Machine-learning estimates for materials that may not exist (not first-principles results):

ML-r²SCAN+rVV10 run on B1 Co1 Sc1 (P4/nmm) finished: real permittivity ε′ at 633 nm = -0.6
ML-r²SCAN run on Mg4 Y3 (I4/mmm) finished: real permittivity ε′ at 633 nm = -6.1
ML-r²SCAN run on Sr3Ag2Zn2Si4 (Immm) finished: real permittivity ε′ at 633 nm = 4.7
ML-r²SCAN run on O1 Ti3 (Cmme) finished: real permittivity ε′ at 633 nm = 2.0
ML-r²SCAN run on Fe2Rh3Au (P4/mmm) finished: real permittivity ε′ at 633 nm = -2.2
ML-r²SCAN run on Al3 Cu24 La6 Pd10 (C2/m) finished: real permittivity ε′ at 633 nm = -6.1
ML-r²SCAN run on Cu2 Mg1 O6 Ru1 (Pmm2) finished: real permittivity ε′ at 633 nm = 5.0
ML-r²SCAN run on Sc5Ti4ZnNi5Pt6 (P4/mmm) finished: real permittivity ε′ at 633 nm = 0.4
ML-r²SCAN run on MoPd4Zr5 (P4/mmm) finished: real permittivity ε′ at 633 nm = -6.3
ML-r²SCAN run on Pd6ScO8 (Fm-3m) finished: real permittivity ε′ at 633 nm = 11.5
ML-r²SCAN run on LaNi4Pt (Cmmm) finished: real permittivity ε′ at 633 nm = -5.4
ML-r²SCAN run on Au8 Ca8 Sr3 Y1 (Cmcm) finished: real permittivity ε′ at 633 nm = -9.6
ML-r²SCAN run on Hf6 Mg2 N1 (C2/m) finished: real permittivity ε′ at 633 nm = 0.0
ML-r²SCAN run on Ni4In2Te (I4/mmm) finished: real permittivity ε′ at 633 nm = -4.6
ML-r²SCAN run on La2 Mg11 Rh3 Y1 (Pm) finished: real permittivity ε′ at 633 nm = -8.2
ML-r²SCAN run on Ca16 Co1 Pt7 Sc1 Si7 (P-42m) finished: real permittivity ε′ at 633 nm = 2.0